Estimates, from a fitted model

# ML-estimated photoelectric threshold [eV]; ML-estimated Young modulus [GPa]; ML-estimated thermal conductivity k [W/m·K]
CsBr0.75Cl0.25 [Pm-3m, cubic]: 6.7, 21.8, 0.75
Ba3Al2As4: 3.6, 61, 1.23
NiS3Sb [C2/m, monoclinic]: 5.7, 62, 2.08
SnH5CN2F3: 7.3, 19.4, 1.13
AgBr0.9I0.1: 6.6, 23.3, 0.427
Ge3Sb2Cl16: 7.8, 13.9, 0.76
Ru0.85Cu0.15S1.97: 5.4, 167, 7.3